# Learned estimates of DFT results for materials that may not exist (not simulated directly)

compound	theory	result
WSe<sub>2</sub>(0001)/YCuO<sub>2</sub>(10-10) interface	ML-r2SCAN+rVV10 with HSE06 band edges	band offset VBM(WSe<sub>2</sub>) − VBM(YCuO<sub>2</sub>) 0.66 eV
Pnnm FeSe2(010) on P42/nmc HfO2(100), fit 3	ML-r2SCAN+rVV10 with HSE06 band edges	band offset VBM(FeSe<sub>2</sub>) − VBM(HfO<sub>2</sub>) 2.42 eV
PbTe(100)/MgI<sub>2</sub>(0001) interface	ML-r2SCAN+rVV10 with HSE06 band edges	band offset VBM(PbTe) − VBM(MgI<sub>2</sub>) 2.18 eV
AlGa<sub>3</sub>N<sub>4</sub>(010) [wurtzite (11-20)]/tetragonal BaTiO<sub>3</sub>(100) interface, lattice match 4	ML-r2SCAN+rVV10 with HSE06 band edges	band offset VBM(AlGa<sub>3</sub>N<sub>4</sub>) − VBM(BaTiO<sub>3</sub>) 1.01 eV